Approximate values from a learned model for real and hypothetical materials (not first-principles results)

## AgPdAs (F4̄3m, no. 216), (331)-oriented surface
ML-r2SCAN results
surface formation energy: 0.7 J m-2